Estimated by a model fitted to DFT

Q: What does ML-estimated r2SCAN+rVV10 give for Fd-3m LaRh2(100) on I4/mcm Ta2Ni(211)?
A: The work of separation is 4.27 J/m².

Q: What does ML-estimated r2SCAN+rVV10 give for P63/mmc Be(0001) on F-43m BAs(110) (remark: this method failed a lab check: work of separation)?
A: The work of separation is 1.52 J/m².

Task: estimate the ML-estimated r2SCAN+rVV10 result for CuAu (101) on lanthanum aluminate (11−20) (rhombohedral perovskite structure) (remark: this method failed a lab check: a work of adhesion's change between two substrates).
Answer: work of separation 1.16 J/m²

Q: What does ML-estimated r2SCAN+rVV10 give for Fd-3m YIr2(100) on P-31m BaSb2O6(10-12) (remark: this method failed a lab check: work of separation)?
A: The work of separation is 2.98 J/m².

Task: estimate the ML-estimated r2SCAN+rVV10 result for tetragonal zirconia (101) covered by rhombohedral AgScO₂ (0001).
Answer: work of separation 0.95 J/m²

Q: What does ML-estimated r2SCAN+rVV10 give for orthorhombic Sr₂SnS₄ (100) covered by cubic gold (111) (remark: this method failed a lab check: work of separation)?
A: The work of separation is 0.59 J/m².

Q: What does ML-estimated r2SCAN+rVV10 give for trigonal zirconium disulfide (0001) covered by monoclinic niobium pentoxide (001)?
A: The work of separation is 0.24 J/m².

Task: estimate the ML-estimated r2SCAN+rVV10 result for rhombohedral CaGa₂As₂ (11-20) covered by cubic platinum (100) (remark: this method failed a lab check: work of separation).
Answer: work of separation 3.39 J/m²

Q: What does ML-estimated r2SCAN+rVV10 give for cubic molybdenum (100) covered by orthorhombic titanium monosilicide (210)?
A: The work of separation is 4.06 J/m².

Task: estimate the ML-estimated r2SCAN+rVV10 result for Fm-3m Yb(110) on R-3c PrAlO3(10-14) (remark: this method failed a lab check: work of separation).
Answer: work of separation 1.42 J/m²

Task: estimate the ML-estimated r2SCAN+rVV10 result for zirconium (0001) on platinum silicide (111) (MnP structure) (remark: this method has passed no lab check, and failed one on pairs that react).
Answer: work of separation 4.2 J/m²

Task: estimate the ML-estimated r2SCAN+rVV10 result for hexagonal molybdenum monocarbide (10-10) covered by trigonal hafnium ditelluride (0001).
Answer: work of separation 0.52 J/m²